ML-r2SCAN+rVV10 predicts that hexagonal WC(10-10) grown on cubic NbIr3(110), coincidence cell 2 has a work function difference (WC minus NbIr3) of 1.02 eV.